At the ML-DFT-r2SCAN level, amorphous Mg–Al–Si–O (17.5 at.% Mg, 14.6 at.% Al, 9.6 at.% Si and 58.4 at.% O) (remark: a learned potential made the glass) shows a form. energy of -3.0 eV per atom.
According to ML-r²SCAN+rVV10, Ba (110) in contact with layered boron nitride-structured BN (0001) (remark: this method failed a lab check) has a reversible work per unit area to separate the interface into two free surfaces of 0.3 J/m^2.
At the ML-DFT-r2SCAN level, ordered Mg0.5Zn0.5BiAsS (C2, no. 5) shows a predicted VBM–CBM gap of 0.6 eV.
According to ML-DFT-r2SCAN, LaKBiSb3O11 (P23, no. 195) has a predicted VBM–CBM gap of 2.2 eV.